Compound	Symmetry	Case	Theory	Result
Ta4AlSiC2	P-6m2	(0001) facet	ML-RPBE	DFT-RPBE adsorption energy E_ads of C 0.98 eV
TcIr	Pnma	(010) facet	ML-DFT (r2SCAN)	r2SCAN-calculated carbon adsorption energy ΔE_C 1.29 eV